Surrogate-model predictions

monoclinic HfO2 (P21/c, monoclinic), pair made of a B-for-Hf substitution and a N-for-O substitution by ML-predicted hybrid DFT (HSE06) (remark: shallow levels aren't counted) => (2-/3-) triple acceptor level above the valence band 5.59 eV
sapphire (Al2O3), pair made of a Te-for-O substitution and C in an interstitial position by ML-estimated hybrid DFT (HSE06) => association energy (> 0 is attractive) for neutral pair from neutral constituents 0.94 eV